formula; space group; case; theory; κL at 100 nm grain size [W/m·K]
Cr1 F1 O1; Pmmn; at 300 kelvin; ML-r2SCAN+U; 23.7
K2TaF6; Cccm; at 300 K; ML-r2SCAN+U; 1.03
MgTaScO₆ (magnesium tantalum scandium oxide); P4₂nm; at 300 kelvin; ML-r2SCAN+U; 3.70
Ga2SbN; I-42d; at 300 K; ML-r2SCAN+rVV10; 8.1
Sr₃GdRhO₆ (strontium gadolinium rhodium oxide); R-3c; at 300 kelvin; ML-DFT-r2SCAN; 3.67
Cs₂NaAmF₆ (cesium sodium americium fluoride); Fm-3m; at 300 kelvin; ML-DFT-r2SCAN; 0.98
BaYMnSe₄ (barium yttrium manganese selenide); P-1; at 300 kelvin; ML-r2SCAN+rVV10; 0.79
CsGdMgSe3; I4/mmm; at 300 K; ML-r2SCAN+rVV10; 1.31